Within ML-r2SCAN with HSE06 band edges, the V(Zn) defect in ordered Mg0.5Zn0.5S [No. 33] (in the growth limit that most favours this defect) (remark: further charges may be stable) is found to have a defect formation enthalpy with the Fermi energy at midgap of 1.69 eV.
Sr vacancy in SrMg3SiN4 [I41/a] (in the growth that favours it most) was studied in ML-r2SCAN with HSE06 band edges (remark: further charges may be stable), where its defect formation enthalpy with the Fermi energy at midgap equals 1.90 eV.
Within ML-r2SCAN+rVV10 with HSE06 band edges, the V(Sn) defect in Ag2SnTe3 [No. 9] (in the growth limit that most favours this defect) (remark: further charges may be stable) is found to have a defect formation enthalpy with the Fermi energy at midgap of 1.30 eV.
Al on Ga's site in Ga2SbAs [P-4m2] (in the growth that favours it most) was studied in ML-r2SCAN+rVV10 with HSE06 band edges (remark: further charges may be stable), where its defect formation enthalpy with the Fermi energy at midgap equals 0.06 eV.
Within ML-r2SCAN+rVV10 with HSE06 band edges, Sn on Sb's site in SnSb4Te7 [P21/m] (in the growth that favours it most) (remark: further charges may be stable) is found to have a defect formation enthalpy with the Fermi energy at midgap of -0.21 eV.
The Sr(Ge) defect in SrCu2GeSe4 [No. 121] (in the growth limit that most favours this defect) was studied in ML-r2SCAN with HSE06 band edges (remark: further charges may be stable), where its defect formation enthalpy with the Fermi energy at midgap equals 2.62 eV.
C on P's site in SrNaP [P-62m] (in the growth that favours it most) was studied in ML-r2SCAN with HSE06 band edges (remark: further charges may be stable), where its defect formation enthalpy with the Fermi energy at midgap equals 2.76 eV.
Within an ML model of the study of a defect (r2SCAN+rVV10, against HSE06's band edges), the Zn(i) defect in As8S9 [No. 13] (remark: further charges may be stable) is found to have a formation energy of the defect with the Fermi level at mid-gap, under growth conditions that favour it of 2.10 eV.
The V(As) defect in Zn2As6H4O13 [No. 164] (in the growth limit that most favours this defect) was studied in ML-r2SCAN with HSE06 band edges (remark: further charges may be stable), where its defect formation enthalpy with the Fermi energy at midgap equals 3.22 eV.
The Cl(S) defect in iridium disulfide [No. 62] (in the growth limit that most favours this defect) was studied in ML-r2SCAN with HSE06 band edges (remark: further charges may be stable), where its defect formation enthalpy with the Fermi energy at midgap equals 0.71 eV.
The Pb(Bi) defect in bismuth orthoborate [No. 173] (in the growth limit that most favours this defect) was studied in ML-r2SCAN with HSE06 band edges (remark: further charges may be stable), where its defect formation enthalpy with the Fermi energy at midgap equals 0.04 eV.
Within ML-r2SCAN with HSE06 band edges, the Br(O) defect in B3 zinc oxide (in the growth limit that most favours this defect) (remark: further charges may be stable) is found to have a defect formation enthalpy with the Fermi energy at midgap of 0.09 eV.
Within an ML model of the study of a defect (r2SCAN, against HSE06's band edges, with one trapped carrier's self-interaction removed), the As(O) defect in ZnBe2O3 [No. 36] (remark: further charges may be stable) is found to have a formation energy of the defect with the Fermi level at mid-gap, under growth conditions that favour it of 5.58 eV.
The Li(Mg) defect in ordered Mg0.75Hg0.25Te [No. 215] was studied in an ML model of the study of a defect (r2SCAN+rVV10, against HSE06's band edges, with one trapped carrier's self-interaction removed) (remark: further charges may be stable), where its formation energy of the defect with the Fermi level at mid-gap, under growth conditions that favour it equals 0.39 eV.
The Si(V) defect in BaV8O21 [No. 2] was studied in an ML model of the study of a defect (r2SCAN, against HSE06's band edges, with one trapped carrier's self-interaction removed) (remark: further charges may be stable), where its formation energy of the defect with the Fermi level at mid-gap, under growth conditions that favour it equals 1.99 eV.
Within an ML model of the study of a defect (r2SCAN, against HSE06's band edges), interstitial Mg in Fe2MgGeSeS3 [Cm] (remark: further charges may be stable) is found to have a formation energy of the defect with the Fermi level at mid-gap, under growth conditions that favour it of 2.70 eV.